Machine-learning estimates, not calculations

Calculations on Sc2Se3(001) (Fddd)/KMgH3(110) (Pm-3m) with surrogate r²SCAN+rVV10 yield a work of separation of 0.9 J/m².

With surrogate r²SCAN+rVV10, we obtain for Nb2C(100) (Pnma)/CrN(100) (Fm-3m) (remark: this method failed a lab check: work of separation) a work of separation of 2.4 J/m².

Calculations on SrIn2P2(0001) (P63/mmc)/Ag5SbS4(110) (Cmc21) with surrogate r²SCAN+rVV10 yield a work of separation of 1.4 J/m².

Calculations on InBr(010) (Cmcm)/ZnF2(100) (P42/mnm) with surrogate r²SCAN+rVV10 yield a work of separation of 0.4 J/m².

Calculations on Cs(110) (Im-3m)/Ta2N(0001) (P-31m) with surrogate r²SCAN+rVV10 yield a work of separation of 1.3 J/m².

With surrogate r²SCAN+rVV10, we obtain for P6/mmm TaB2(10-11) on Pm-3m TmMg(110) a work of separation of 3 J/m².

With surrogate r²SCAN+rVV10, we obtain for Hf(0001) (P63/mmc)/NbB(111) (Cmcm) a work of separation of 4.9 J/m².

Calculations on P63/mcm Zr5Si3(10-11) on R-3m RbSmS2(10-14) with surrogate r²SCAN+rVV10 (remark: this method failed a lab check: work of separation) yield a work of separation of 1.6 J/m².

With surrogate r²SCAN+rVV10, we obtain for P63/mmc Sm(0001) on Pnma LaGaO3(110) (remark: this method failed a lab check: work of separation) a work of separation of 2.3 J/m².

With surrogate r²SCAN+rVV10, we obtain for RbHoSe2(11-20) (R-3m)/InSe(0001) (P63/mmc) a work of separation of 0.3 J/m².

Calculations on Fe(110) (Im-3m)/Sr3GeO(001) (Pnma) with surrogate r²SCAN+rVV10 (remark: this method failed a lab check: work of separation) yield a work of separation of 1.3 J/m².

Calculations on R-3m RbTbSe2(10-14) on Pn-3m Cu2O(110) with surrogate r²SCAN+rVV10 yield a work of separation of 1.2 J/m².

With surrogate r²SCAN+rVV10, we obtain for TaNi3(100) (Pmmn)/HoHg(111) (Pm-3m) a work of separation of 3.2 J/m².

With surrogate r²SCAN+rVV10, we obtain for Nb(110) (Im-3m)/K2S(111) (Fm-3m) (remark: this method failed a lab check: work of separation) a work of separation of 0.4 J/m².

With surrogate r²SCAN+rVV10, we obtain for TaRu(110) (P4/mmm)/GdSb(100) (Fm-3m) a work of separation of 2.8 J/m².

With surrogate r²SCAN+rVV10, we obtain for Bi2Ir2O7(111) (Fd-3m)/Cs2PtCl6(111) (Fm-3m) (remark: this method failed a lab check: work of separation) a work of separation of 0.9 J/m².

With surrogate r²SCAN+rVV10, we obtain for LaCuOSe(101) (P4/nmm)/SrTiO3(100) (Pm-3m) a work of separation of 1.5 J/m².

Calculations on Pnma Pt2Ge3(201) on I4/mmm ZrH2(101) with surrogate r²SCAN+rVV10 yield a work of separation of 2.3 J/m².

With surrogate r²SCAN+rVV10, we obtain for Mo3Si(100) (Pm-3n)/Ca2V2O7(100) (P-1) (remark: this method failed a lab check: work of separation) a work of separation of 1.7 J/m².

Calculations on CoAl(110) deposited on X2 oxyorthosilicate-structured Y2SiO5(001) with surrogate r²SCAN+rVV10 (remark: this method failed a lab check: a work of adhesion's change between two substrates) yield a work of separation of 1.1 J/m².

With surrogate r²SCAN+rVV10, we obtain for Gd2BiO2(001) (I4/mmm)/Pa(110) (I4/mmm) a work of separation of 3.1 J/m².

With surrogate r²SCAN+rVV10, we obtain for Co2MnSn(100) (Fm-3m)/Au(100) (Fm-3m) a work of separation of 3.6 J/m².

With surrogate r²SCAN+rVV10, we obtain for HfH2(101) (I4/mmm)/ZnTe(110) (F-43m) (remark: this method failed a lab check: work of separation) a work of separation of 0.9 J/m².

With surrogate r²SCAN+rVV10, we obtain for HfIr3(110) (Pm-3m)/SrMg2As2(0001) (P-3m1) (remark: this method failed a lab check: work of separation) a work of separation of 3 J/m².